Estimates, from a fitted model

ML-estimated volume per atom V₀ [Å³]:
H4MgMoNbO7 9.62
GaSiH9C3F2O 10.59
Cr0.08GaCo0.92Ag2F7 13.15
cerium palladium silicide CePdSi2 18.94
Cu2H12O15P2Zn2 8.92
Cmcm KGd2Tl3Te5 34.8
intermetallic In9Rb4 35.3
AsHS 19.47
barium indium nitride Ba4In2N 35.0
monoclinic silver cesium telluride Ag3CsTe2 (C2/m, no. 12) 29.8
Br3CF3Si 24.6
cesium palladium chloride Cs4Pd3Cl10 32.2
Sr2FeIrO6 12.17
barium calcium silicide Ba0.8Ca0.2Si2 25.8
rubidium indium niobium selenide Rb9In2Nb3Se15 33.4
cesium neodymium cadmium selenide CsNdCdSe3 32.2
potassium thulium cadmium selenide KTmCdSe3 28.0
iron zinc sulfide Fe2ZnS4 18.16
Immm CaHfAs 23.1
H2BaNClO 15.55
sodium copper selenide NaCu4Se3 18.39
KAlP2S7 24.6
Pb3Ni2S8 21.4
orthorhombic B5MgO10Tb (Iba2, no. 45) 9.46